Sr2PdIn2 (C2/m) / ML-r²SCAN / minimum principal-axis bare plasma energy ħω_p,min: 1.91 eV